Estimates for ideal, clean interfaces

Within estimated r2SCAN+rVV10, the rhombohedral MoB2(01-12)/cubic Pt(111) interface is found to have a work of separation (WoS) of 4.24 J m-2.